ML-r2SCAN shifted to the HSE06 gap gives Na2PoCl4 (Cmce) a refractive index at 589 nm (along c) of 2.0. ML-r2SCAN shifted to the HSE06 gap predicts that CsTlSrF6 (Imma) has a refractive index at 589 nm (along c) of 1.5. ML-r2SCAN+rVV10 shifted to the HSE06 gap gives AlGaB6S12 (Cmc21) a refractive index at 589 nm (along c) of 2.6. ML-r2SCAN shifted to the HSE06 gap gives Ag2HfTe3O12 (Ccc2) a refractive index at 589 nm (along c) of 2.1. ML-r2SCAN+rVV10 shifted to the HSE06 gap gives CsNb2PS10 (C2/c) a refractive index at 589 nm (along c) of 2.7. ML-r2SCAN+rVV10 shifted to the HSE06 gap predicts that La3ScS6 (R-3) has a refractive index at 589 nm (along c) of 2.4. ML-r2SCAN+rVV10 shifted to the HSE06 gap gives C8H9F8I4MgSb (P4/nmm) a refractive index at 589 nm (along c) of 1.9. ML-r2SCAN+rVV10 shifted to the HSE06 gap predicts that CsSeTe (Immm) has a refractive index at 589 nm (along c) of 2.8. ML-r2SCAN+rVV10 shifted to the HSE06 gap predicts that Rb2LiBaBr5 (Cmc21) has a refractive index at 589 nm (along c) of 1.7. ML-r2SCAN shifted to the HSE06 gap gives LiOsWO6 (P42nm) a refractive index at 589 nm (along c) of 3.5. ML-r2SCAN shifted to the HSE06 gap gives CsAgF5 (Immm) a refractive index at 589 nm (along c) of 2.2. ML-r2SCAN shifted to the HSE06 gap gives KNd2LiS4 (F222) a refractive index at 589 nm (along c) of 2.4. ML-r2SCAN shifted to the HSE06 gap gives BeInGeN3 (Cc) a refractive index at 589 nm (along c) of 2.4. ML-r2SCAN+rVV10 shifted to the HSE06 gap gives Li2AgTaTe4 (P-42m) a refractive index at 589 nm (along c) of 2.7. ML-r2SCAN shifted to the HSE06 gap gives RbSr2SbO5 (Immm) a refractive index at 589 nm (along c) of 1.8. ML-r2SCAN shifted to the HSE06 gap gives Ca3P2F (Pm) a refractive index at 589 nm (along c) of 2.8.